For Ni₀.₄₈Mn₀.₅₂: ML-estimated modulus of rigidity ≈ 74 GPa
We note that Ga0.9Au0.1N has an ML-estimated forbidden gap of 4.2 electron volts.